amorphous SiO2/HfO2 with an oxide layer of 50% Tm and 50% V, at 3.6×10¹⁴ cations/cm² / ML-DFT-r2SCAN (remark: a learned potential made the glass; this method failed a lab check; the HfO2 is largely crystalline) / threshold shift: -0.14 V
R3m KNO3(11-20)/Im-3m Nb(110) stack / ML-r2SCAN+rVV10 (remark: this method failed a lab check) / work of separation: 4.3 J/m²
magnesium sulfate [Cmcm, orthorhombic] / ML-r2SCAN+U and HSE06 / static dielectric constant: 6.1
RbCl2 [I-4m2, tetragonal] / ML-HSEsol (remark: without LO-TO splitting) / highest zone-center phonon frequency: 300 cm-1